Estimated by a model fitted to DFT

Within surrogate r2SCAN+rVV10, CuS2(110) with an Al(100) overlayer is found to have a W_sep of 2.57 J m⁻².
LaZn(110) with a tetragonal YSi2(103) overlayer was studied in surrogate r2SCAN+rVV10, where its W_sep equals 1.96 J m⁻².
Within surrogate r2SCAN+rVV10, In4Te3(010) with a PbTe(110) overlayer is found to have a W_sep of 0.43 J m⁻².
TaAs2(20-1) with an AuSn4(010) overlayer was studied in surrogate r2SCAN+rVV10, where its W_sep equals 1.22 J m⁻².
Within surrogate r2SCAN+rVV10, P63/mmc Os(0001) on P-3m1 Ag2F(01-11) is found to have a W_sep of 2.43 J m⁻².
Within surrogate r2SCAN+rVV10, BaSnO3(110) with a NdMg2(100) overlayer (remark: this method failed a lab check: work of separation) is found to have a W_sep of 3.01 J m⁻².
Within surrogate r2SCAN+rVV10, MgF2(101) with a Pt3Si(11-1) overlayer (remark: this method failed a lab check: work of separation) is found to have a W_sep of 0.61 J m⁻².
SrTiN2(001) with a Ta2C(0001) overlayer was studied in surrogate r2SCAN+rVV10 (remark: this method failed a lab check: work of separation), where its W_sep equals 1.23 J m⁻².
Within surrogate r2SCAN+rVV10, Bi2Ru2O7(111) with a PtSe2(0001) overlayer is found to have a W_sep of 0.87 J m⁻².
IrP3(100) with an AlInP2(001) [zincblende (100)] overlayer was studied in surrogate r2SCAN+rVV10, where its W_sep equals 1.35 J m⁻².
Ca3PN(100) with a NiTe2(0001) overlayer was studied in surrogate r2SCAN+rVV10 (remark: this method failed a lab check: work of separation), where its W_sep equals 1.07 J m⁻².
Nd2O2Se(0001) with a ScSb(100) overlayer was studied in surrogate r2SCAN+rVV10 (remark: this method failed a lab check: work of separation), where its W_sep equals 0.76 J m⁻².
Within surrogate r2SCAN+rVV10, ZrGeTe4(010) with a Ge(110) overlayer is found to have a W_sep of 0.64 J m⁻².
In(110) with a ZrC(100) overlayer was studied in surrogate r2SCAN+rVV10, where its W_sep equals 1.67 J m⁻².
Within surrogate r2SCAN+rVV10, Ti3Al(20-21) with a NdB6(111) overlayer is found to have a W_sep of 3.1 J m⁻².
Within surrogate r2SCAN+rVV10, P-3m1 SiTe2(0001) on Cmc21 Rb2Se3(110) (remark: this method failed a lab check: work of separation) is found to have a W_sep of 0.3 J m⁻².
Within surrogate r2SCAN+rVV10, Ba3SnO(100) with a ZrSi2(010) overlayer is found to have a W_sep of 2.06 J m⁻².
Within surrogate r2SCAN+rVV10, CdSnAs2(101) with a Co2Si(001) overlayer (remark: this method failed a lab check: work of separation) is found to have a W_sep of 1.85 J m⁻².
Within surrogate r2SCAN+rVV10, P21/m TaS3(10-2) on P63mc ZnO(10-10) (remark: this method failed a lab check: work of separation) is found to have a W_sep of 0.57 J m⁻².
BP(110) with a LaZn(100) overlayer was studied in surrogate r2SCAN+rVV10 (remark: this method failed a lab check: work of separation), where its W_sep equals 2.39 J m⁻².
Within surrogate r2SCAN+rVV10, Fm-3m Cu(100) on Pnma GdAlO3(001) (remark: this method failed a lab check: work of separation) is found to have a W_sep of 1.22 J m⁻².
HoHg(100) with an Ir3Si(001) overlayer was studied in surrogate r2SCAN+rVV10, where its W_sep equals 4.7 J m⁻².
Pm-3m PaIr3(111) on Pnma LaInO3(110) was studied in surrogate r2SCAN+rVV10 (remark: this method failed a lab check: work of separation), where its W_sep equals 2.75 J m⁻².
hexagonal ZnS(0001)A with a hexagonal C(0001) overlayer was studied in surrogate r2SCAN+rVV10 (remark: this method failed a lab check: work of separation), where its W_sep equals 0.19 J m⁻².
MgH2(110) with a Li2AgSb(110) overlayer was studied in surrogate r2SCAN+rVV10, where its W_sep equals 0.98 J m⁻².
YbSi2(11-21) with a MoN(10-10) overlayer was studied in surrogate r2SCAN+rVV10, where its W_sep equals 2.63 J m⁻².
Within surrogate r2SCAN+rVV10, SnWO4(010) with a Pd(111) overlayer (remark: this method failed a lab check: work of separation) is found to have a W_sep of 1.4 J m⁻².
P-3m1 PtSe2(0001) on P63/mmc Ta2GaC(0001) was studied in surrogate r2SCAN+rVV10, where its W_sep equals 2.42 J m⁻².
LaPd3(100) with a V3Sb(110) overlayer was studied in surrogate r2SCAN+rVV10, where its W_sep equals 4.56 J m⁻².
Within surrogate r2SCAN+rVV10, BiPO4(10-10) with a SnTe(110) overlayer is found to have a W_sep of 0.41 J m⁻².
Within surrogate r2SCAN+rVV10, CdAs2O6(10-10) with a Mo3Ge(100) overlayer (remark: this method failed a lab check: work of separation) is found to have a W_sep of 3.69 J m⁻².
Within surrogate r2SCAN+rVV10, ZnSnF6(01-12) with a MgNb2O6(100) overlayer is found to have a W_sep of 0.66 J m⁻².